Estimates for ideal, clean interfaces

Within surrogate r²SCAN+rVV10, NbSb2 (20-1) (C2/m) grown on TmTl (110) (Pm-3m) is found to have a work of separation per unit area of 1.81 J/m^2.
Co2Si (100) (Pnma) grown on Ta (100) (Im-3m) was studied in surrogate r²SCAN+rVV10, where its work of separation per unit area equals 6.05 J/m^2.
Within surrogate r²SCAN+rVV10, Fm-3m SrS(100) on I-42m Cu2HgSiTe4(001) is found to have a work of separation per unit area of 0.64 J/m^2.
Within surrogate r²SCAN+rVV10, HfGe2 (010) (Cmcm) grown on WSi2 (110) (I4/mmm) is found to have a work of separation per unit area of 3.32 J/m^2.